Crystal, Space group, Functional, Result
tetragonal MgCu14Pt, P4/mmm, ML-r2SCAN, spin polarization P of the electric current 15 %
monoclinic Mg2CO4, C2/m, ML-r2SCAN, phonon contribution to the Helmholtz free energy (T = 50 K) 98.7 meV atom⁻¹
Sr(BF4)F, C2/c, ML-r2SCAN shifted to the HSE06 gap, energy at which direct absorption first reaches 10 per micrometre 10.50 eV
rhombohedral Cu8Co, R-3, ML-r2SCAN, mean atomic volume 11.4 A^3/atom